In place of calculations or measurements, all entries below give a machine-learned model's estimate of what the named method would yield. Some random noise has been added.

For substitutional B at an interface site in the TaC (rock salt)/Ge(110) stack (remark: an idealized interface), the ML-estimated r2SCAN segregation energy per dopant atom is -0.43 eV.
Our ML-estimated HSE06 estimate of the pair dissociation energy (energy needed to split the neutral pair into isolated neutral defects) for a single vanadium interstitial and the As-on-Zr substitution in adjacent positions in the monoclinic ZrO2 lattice is 2.80 eV.
For a pair of adjacent defects in Si comprising a single Zr interstitial and the W-on-Si substitution, ML-estimated HSE06 gives the neutral-pair binding energy (positive when the pair is more stable than its separate neutral parts) as about 2.0 eV.
ML-estimated HSE06 binding energy (energy released when two neutral defects form a neutral pair) for monolayer MoSe2 with the Al adatom sitting right next to an adsorbed Zn atom: about 1.13 eV.
With exchange and correlation described by ML-estimated r2SCAN, the interfacial work of separation (both surfaces relaxed, impurity retained by the one that binds it more strongly) for the Bi(0001)/Al2O3(0001) (corundum structure) junction incorporating 12.4 B atoms per square nanometre (remark: not checked against measurements) is 0.44 J/m2.
This section concerns N on the Si sublattice sitting between the CaSi (CrB type) film and the SiGe(001) surface (remark: an idealized interface), whose interface segregation energy in ML-estimated r2SCAN is about -1.36 eV.
What does ML-estimated r2SCAN give for the work of separation after relaxation of Cd(0001) bonded to Al2O3(100) (β-gallia structure) with 8.2 Cr atoms per square nanometre in between (remark: not checked against measurements)? 0.5 J/m².
For Sn(100)/ZrSiO4(101) (zircon structure) with B at 0.80 monolayer coverage between film and substrate (remark: not checked against measurements), ML-estimated r2SCAN gives the relaxed adhesion energy (work per area to split the interface, minimized over which surface keeps the impurity) as 0.7 J/m2.
Within the ML-estimated HSE06 approximation, the binding energy (neutral pair relative to its separate neutral parts, positive if bound) for a defect pair in Si with Se substituting for Si next to O substituting for Si takes the value 2.5 eV.
The ML-estimated HSE06 number for the binding energy of the Hf interstitial as a nearest neighbour of the Ta-on-Ge substitution in SiGe, ordered as zinc blende (the real alloy is random) (remark: all defects neutral) is 1.88 eV.
